ML-r2SCAN+rVV10 gives amorphous As₃₈Te₂₂Se₃₁S₉ (remark: a learned potential made the glass) an energy of formation ΔEf of 0.0 eV/atom.
ML-r2SCAN gives amorphous Ti₅₄Zr₄₆ (remark: a learned potential made the glass) an energy of formation ΔEf of 0.1 eV/atom.
ML-r2SCAN predicts that amorphous Ta₆₈Co₇Si₂₅ (remark: a learned potential made the glass) has an energy of formation ΔEf of -0.2 eV/atom.
ML-r2SCAN+rVV10 gives amorphous As₈Te₄₃Se₄₉ (remark: a learned potential made the glass) an energy of formation ΔEf of 0.1 eV/atom.